Estimates from a network trained on simulations for real and hypothetical materials (not simulated directly)

the Yb₃Si₅/ZnO(101̄0) contact was studied in ML-r2SCAN with HSE06 band edges (remark: this method failed a lab check), where its n-type barrier height equals -0.33 eV.
the LaPd₅/6H-SiC(0001̄) contact was studied in ML-r2SCAN with HSE06 band edges (remark: this method failed a lab check), where its n-type barrier height equals 1.09 eV.
Within ML-r2SCAN with HSE06 band edges, the Hf₂Ga/β-Ga₂O₃(001) contact (remark: this method failed a lab check) is found to have an n-type barrier height of -0.07 eV.
the Pd₅B₂/AlN(0001̄) contact was studied in ML-r2SCAN with HSE06 band edges (remark: this method failed a lab check), where its n-type barrier height equals 2.45 eV.
Within ML-r2SCAN with HSE06 band edges, the Nb₆C₅/3C-SiC(110) contact (remark: this method failed a lab check) is found to have an n-type barrier height of 0.41 eV.
Sc2Sb on Si(001) was studied in ML-r2SCAN with HSE06 band edges (remark: this method failed a lab check), where its n-type barrier height equals 0.11 eV.
the Y₃Si₅/GaN(0001̄) contact was studied in ML-r2SCAN with HSE06 band edges (remark: this method failed a lab check), where its n-type barrier height equals 0.06 eV.
Within ML-r2SCAN with HSE06 band edges, the TiB₂/Si(110) contact, with segregated O (remark: this method failed a lab check) is found to have an n-type barrier height of 0.45 eV.
TaAl3 on Si(110) was studied in ML-r2SCAN with HSE06 band edges (remark: this method failed a lab check), where its n-type barrier height equals 0.45 eV.
ScPt3 on O-terminated diamond(001) was studied in ML-r2SCAN with HSE06 band edges (remark: this method failed a lab check), where its n-type barrier height equals 3.60 eV.
Within ML-r2SCAN with HSE06 band edges, the Y₅Ge₃/CdTe(110) contact (remark: this method failed a lab check) is found to have an n-type barrier height of -0.17 eV.
the Au₃Cu/Ge(110) contact was studied in ML-r2SCAN with HSE06 band edges (remark: this method failed a lab check), where its n-type barrier height equals 0.64 eV.
the ZrAg/ZnTe(110) contact was studied in ML-r2SCAN with HSE06 band edges (remark: this method failed a lab check), where its n-type barrier height equals 0.91 eV.
Within ML-r2SCAN with HSE06 band edges, the NbO/AlP(001) contact (remark: this method failed a lab check) is found to have an n-type barrier height of 0.79 eV.
Within ML-r2SCAN with HSE06 band edges, the AuGa₂/H-terminated diamond(001) contact (remark: this method failed a lab check) is found to have an n-type barrier height of 4.91 eV.
Within ML-r2SCAN with HSE06 band edges, RhGa on AlN(0001) (remark: this method failed a lab check) is found to have an n-type barrier height of 2.49 eV.